Rough figures, taken from calculations and perturbed at random

crystal; space group; system; theory; remark; result
tetragonal SrTiO3; -; Mg on Ti's site next to Sc on Ti's site; approximate HSE06; "sensitive to the host's soft mode; the perfect host can distort, which the reference lacks; Mg_Ti–Sc_Ti(-1) has rearranged away from the named sites; the host may rearrange around Mg_Ti–Sc_Ti(-1); the host may rearrange around Mg_Ti(0)"; charge-conserving binding energy for Mg_Ti(0) + Sc_Ti(-1) → Mg_Ti–Sc_Ti(-1) -0.21 eV
germanium; -; Al_Ge-C_Ge pair; approximate HSE06; -; binding energy for all-neutral constituents 0.42 eV
zinc-blende InP; -; carbon at a phosphorus site paired with a silicon atom occupying an indium site; approximate HSE06; -; binding energy of the neutral pair 1.8 eV
zinc-blende GaAs; -; Cu_Ga-In_Ga pair; approximate HSE06; -; thermodynamic charge transition level (-1/-2) from the valence band 0.91 eV
wurtzite AlN; -; Ga_Al substitution next to a H atom at an interstitial site; approximate HSE06; -; transition level below conduction band (+1/-1) 2.25 eV
monoclinic HfO2; P21/c; C on O's site next to C on O's site; approximate HSE06; "C_O–C_O(+8) may not be converged; C_O–C_O(+6) may not be converged; the host may rearrange around C_O–C_O(+8); a level of C_O–C_O may be missing"; transition level above valence band (+8/+6) 0.82 eV
4H-SiC; -; interstitial C beside As in place of one Si atom; approximate HSE06; -; location of ε(+3/+2) above the valence band edge 0.04 eV
rutile GeO2; -; Sb on Ge's site next to a vacancy of O; approximate HSE06; -; reaction energy gain for Sb_Ge(+1) + v_O(+2) → Sb_Ge–v_O(+3) -1.19 eV
C; Fd-3m; nearest-neighbour pair of Sn at a site normally held by C and a single N atom replacing C; approximate HSE06; -; ε(0/-1) above the valence band maximum 3.55 eV
silicon; -; substitutional As on the Si sublattice paired with substitutional Sb on the Si sublattice; approximate HSE06; -; +2/+1 ionization level above the VBM 0.82 eV
β-Ga2O3; -; Li on Ga's site next to Si on Ga's site; approximate HSE06; -; energy lowering upon pairing, Li_Ga(-2) + Si_Ga(+1) → Li_Ga–Si_Ga(-1) 0.99 eV
monoclinic ZrO2; -; complex of chlorine in place of one oxygen atom and a nitrogen atom occupying an oxygen site; approximate HSE06; at or just beyond a band edge in HSE06; -1/-2 ionization level above the VBM 5.66 eV
wurtzite GaN; -; Fe on Ga's site next to interstitial F; approximate HSE06; "Fe_Ga–F_i can rearrange into a lower defect; F_i can rearrange into a lower defect"; neutral binding energy 0.5 eV
LaAlO3; -; Pt_i^0, rhombohedral; approximate r2SCAN; -; migration enthalpy (in all three dimensions) 0.86 eV
hexagonal BN; -; Mg on B's site next to N on B's site; approximate HSE06; -; ε(+1/0) − E_V 2.21 eV